Crystal	Symmetry	Functional	Shear modulus [GPa]
Li13Si4	P-6m2, No. 187	ML-r2SCAN	29.1
SnTiO3	R-3, No. 148	ML-r2SCAN+U+rVV10	29.0